Estimated by a model fitted to DFT

compound & symmetry & system & theory & migration barrier [eV] \\
\hline
ZrSiO4 & I41/amd & Br migration by the interstitial mechanism, zircon-type, charge -1 & estimated r2SCAN & 0.16 \\